Estimated by a model fitted to DFT

## MgO (Fm-3m), F on O's site next to interstitial C
ML-predicted HSE06 results
remark: shallow levels aren't counted
(+2/+3) thermodynamic transition level above the valence band edge: 1.94 eV

## CuAu-type In0.5Ga0.5As, molybdenum–strontium defect pair (MoGa–SrIn), long-range-ordered alloy
ML-predicted HSE06 results
E_bind for (Mo_Ga-Sr_In) (q = 0) formed from Mo_Ga (q = +1) + Sr_In (q = -1) (energy released on pairing): 0.26 eV